Source of all values: a machine-learned model estimating the named method's output, not calculations or measurements. Some random noise has been added.

Using estimated r2SCAN, we find that the segregation energy (final minus initial energy as the dopant leaves the semiconductor interior for the best interface site) for Nb at an interstitial site at the buried interface of amorphous Ta0.8Zr0.2O2.4-covered SiGe3(001) (remark: an idealized interface; a learned potential made the glass) is -4.49 eV.
If you need the bulk-to-interface transfer energy (dopant energy at the best interface site minus that in the semiconductor) for a single Cl interstitial where Ca5Si3 (relaxed from COD 1525743) meets Ge(111) (remark: an idealized interface), estimated r2SCAN gives -6.2 eV.
The short answer is that the estimated r2SCAN solute segregation energy (energy with the dopant at its preferred interface site less that with it in the semiconductor) for Al on the Si sublattice at the interface that Si(001) forms with Nb2Se (remark: an idealized interface) is -1.7 eV.
For reference, the estimated r2SCAN segregation energy (final minus initial energy as the dopant leaves the semiconductor interior for the best interface site) for one Zn atom in an interstitial position at the plane of contact between GdSi2 and Si(110) (remark: an idealized interface) is -2.8 eV.
The short answer is that the estimated r2SCAN interfacial dopant segregation energy for the VPt2 (relaxed from COD 1538092)/Si(110) heterointerface hosting the In_Si substitutional defect (remark: an idealized interface) is about -1.69 eV.
Within estimated r2SCAN, the energy of segregation (dopant at the optimal interface site minus dopant in the semiconductor) for the Ni3Ge/Si(110) heterointerface hosting one N atom in an interstitial position (remark: an idealized interface) comes to -1.9 eV.
Entry for a single Mg atom replacing Si in the interfacial region of Zr2Si (relaxed from COD 2310931)/SiGe(110) (remark: an idealized interface): estimated r2SCAN segregation energy per dopant atom = -2.4 eV.
Going by estimated r2SCAN, the interface segregation energy for the Te_Si substitutional defect located at the Si(001)/CuTe boundary (remark: an idealized interface) should be -0.77 eV.
System: an extra Mn atom between lattice sites at the interface between V3Ge and SiGe(001) (remark: an idealized interface); functional: estimated r2SCAN; minimum segregation energy (interface minus semiconductor interior, at the most favourable site): -2.82 eV.
The estimated r2SCAN number for the solute segregation energy (energy with the dopant at its preferred interface site less that with it in the semiconductor) of the Zn-on-Si substitution at the interface of Yb3Ge5 on Si(111) (remark: an idealized interface) is -1.50 eV.
